# Machine-learning estimates for materials that may not exist (not calculations)

Calculations on an Au(110) contact to ML PtTe2 with ML-r2SCAN+rVV10 yield an unrelaxed W_sep of 1.11 J/m^2.

With ML-r2SCAN+rVV10, we obtain for a Mo(111) contact to ML SnSe2 an unrelaxed W_sep of 6.47 J/m^2.

Calculations on an Au(111) contact to ML SnSe with ML-r2SCAN+rVV10 yield an unrelaxed W_sep of 0.89 J/m^2.

With ML-r2SCAN+rVV10, we obtain for a Pb(111) contact to ML MoSe2 an unrelaxed W_sep of 0.43 J/m^2.

Calculations on a RuAl(110) contact to ML ZrS2 with ML-r2SCAN+rVV10 yield an unrelaxed W_sep of 1.99 J/m^2.

Calculations on a NiTe2 contact to ML MoSSe (Se side down) with ML-r2SCAN+rVV10 yield an unrelaxed W_sep of 0.30 J/m^2.

With ML-r2SCAN+rVV10, we obtain for a Tl(10-10) contact to ML SnS an unrelaxed W_sep of 0.45 J/m^2.

With ML-r2SCAN+rVV10, we obtain for a RhTe2 contact to ML MoSi2N4 an unrelaxed W_sep of 0.29 J/m^2.

With ML-r2SCAN+rVV10, we obtain for an Ag(110) contact to ML Bi2Se3 an unrelaxed W_sep of 0.84 J/m^2.

Calculations on a Bi(0001) contact to ML GaSe with ML-r2SCAN+rVV10 yield an unrelaxed W_sep of 0.23 J/m^2.

Calculations on a Pd(111) contact to ML HfSe2 with ML-r2SCAN+rVV10 yield an unrelaxed W_sep of 1.23 J/m^2.

Calculations on an Au(110) contact to ML TiS3 with ML-r2SCAN+rVV10 yield an unrelaxed W_sep of 0.79 J/m^2.

With ML-r2SCAN+rVV10, we obtain for a TaC(100) contact to ML HfSe2 an unrelaxed W_sep of 0.92 J/m^2.

Calculations on a HfTe2 contact to ML WSSe (Se side down) with ML-r2SCAN+rVV10 yield an unrelaxed W_sep of 0.27 J/m^2.

Calculations on monolayer SnS2 on VTe2 with ML-r2SCAN+rVV10 yield an unrelaxed W_sep of 0.26 J/m^2.

With ML-r2SCAN+rVV10, we obtain for a Cd(10-10) contact to ML PtTe2 an unrelaxed W_sep of 0.52 J/m^2.

With ML-r2SCAN+rVV10, we obtain for a Pb(110) contact to ML MoSe2 an unrelaxed W_sep of 0.43 J/m^2.

With ML-r2SCAN+rVV10, we obtain for a Hf(10-10) contact to ML MoSe2 an unrelaxed W_sep of 2.33 J/m^2.

Calculations on a Fe(110) contact to ML phosphorene with ML-r2SCAN+rVV10 yield an unrelaxed W_sep of 3.87 J/m^2.

Calculations on monolayer GaS on Mg(10-10) with ML-r2SCAN+rVV10 yield an unrelaxed W_sep of 0.28 J/m^2.

Calculations on a ZrSiS contact to ML Bi2Se3 with ML-r2SCAN+rVV10 yield an unrelaxed W_sep of 0.30 J/m^2.

With ML-r2SCAN+rVV10, we obtain for a NbSe2 contact to ML WS2 an unrelaxed W_sep of 0.30 J/m^2.

Calculations on a Ti(10-11) contact to ML α-In2Se3 (octahedral In down) with ML-r2SCAN+rVV10 yield an unrelaxed W_sep of 6.54 J/m^2.

With ML-r2SCAN+rVV10, we obtain for monolayer Sb2Te3 on NiAl(110) an unrelaxed W_sep of 1.02 J/m^2.

Calculations on a TiSe2 contact to ML WSe2 with ML-r2SCAN+rVV10 yield an unrelaxed W_sep of 0.29 J/m^2.

Calculations on a Pt(110) contact to ML MoSe2 with ML-r2SCAN+rVV10 yield an unrelaxed W_sep of 1.51 J/m^2.

With ML-r2SCAN+rVV10, we obtain for a NbC(100) contact to ML MoSi2N4 an unrelaxed W_sep of 0.46 J/m^2.

With ML-r2SCAN+rVV10, we obtain for monolayer α-In2Se3 (octahedral In down) on Rh(111) an unrelaxed W_sep of 1.82 J/m^2.

Calculations on a ZrSiTe contact to ML ZrS2 with ML-r2SCAN+rVV10 yield an unrelaxed W_sep of 0.26 J/m^2.

Calculations on a Ru(11-20) contact to ML SnSe2 with ML-r2SCAN+rVV10 yield an unrelaxed W_sep of 6.39 J/m^2.

Calculations on a NbC(100) contact to ML ZrS2 with ML-r2SCAN+rVV10 yield an unrelaxed W_sep of 1.06 J/m^2.